Values estimated by a neural network for materials that may not exist.

| formula | symmetry | method | ionization potential (IP) [eV] |
|---|---|---|---|
| (0 1 1)-oriented MoRbO₂F₃ surface | Imma | ML-r2SCAN+rVV10 | 7.2 |